Estimated by a model fitted to DFT

Q: What does ML-HSE06 give for the O_As-O_i pair in ZB GaAs?
A: The binding energy associated with O_As(-1) + O_i(0) → O_As–O_i(-1) is 0.91 eV.

Q: What does ML-HSE06 give for Zn on Si's site next to interstitial O in alpha-quartz SiO2?
A: The binding energy (positive if they attract) (Zn_Si(-2) + O_i(-2) → Zn_Si–O_i(-4)) is -2.33 eV.

Task: estimate the ML-HSE06 result for a C_i interstitial beside In substituting for Hf in monoclinic HfO2.
Answer: pair binding energy (In_Hf(-1) + C_i(+4) → In_Hf–C_i(+3)) 1.46 eV

Q: What does surrogate HSE06 give for Cl on Sb's site next to Ta on Ga's site in GaSb-I?
A: The binding energy, neutral complex from neutral partners is 0.53 eV.

Q: What does ML-estimated HSE06 give for a complex of substitutional Li on the Zr site and substitutional Mg on the Hf site at nearest-neighbour separation in Hf0.5Zr0.5O2 in hafnia's polar orthorhombic form, with Hf and Zr in alternate (001) planes?
A: The binding energy of the complex formed via Li_Zr(0) + Mg_Hf(+1) → Li_Zr–Mg_Hf(+1) is 1.45 eV.

Task: estimate the ML-estimated HSE06 result for one P atom in place of a host O atom and the Ti-on-Mg substitution side by side in MgO in Fm-3m.
Answer: energy lowering upon pairing, P_O(0) + Ti_Mg(+2) → P_O–Ti_Mg(+2) 0.79 eV

Q: What does ML-predicted HSE06 give for the nearest-neighbour configuration of an extra Cu atom between lattice sites and the Ca_Al substitutional defect in zinc-blende AlAs in F-43m?
A: The neutral binding energy is 2.51 eV.

Task: estimate the ML-HSE06 result for a single F interstitial and substitutional Mo on the Ga site on neighbouring sites in β-Ga2O3.
Answer: energy gain upon Mo_Ga(+1) + F_i(-1) → Mo_Ga–F_i(0) 0.76 eV